Q: What does ML-r2SCAN give for Hf3Zr21N20 (Cmcm)?
A: The mean interband ε″ (800–2500 nm) is 46.1.

Task: estimate the ML-r2SCAN result for Au2Ir4Bi (C2/m).
Answer: mean interband ε″ (800–2500 nm) 62.3

Task: estimate the ML-r2SCAN result for Y3Mg3ZnSb2 (P-62m).
Answer: mean interband ε″ (800–2500 nm) 22.2

Task: estimate the ML-r2SCAN result for CuSi (P213).
Answer: mean interband ε″ (800–2500 nm) 58.8

Q: What does ML-r2SCAN give for Y4SSe2 (Cmcm)?
A: The mean interband ε″ (800–2500 nm) is 30.3.

Q: What does ML-r²SCAN+rVV10 give for Ba3CaGa2Ag2C2 (P21/m)?
A: The mean interband ε″ (800–2500 nm) is 20.6.

Task: estimate the ML-r2SCAN result for Sc4TaC4 (C2/m).
Answer: mean interband ε″ (800–2500 nm) 12.5

Q: What does ML-r2SCAN give for POGa2 (P21/m)?
A: The mean interband ε″ (800–2500 nm) is 2.9.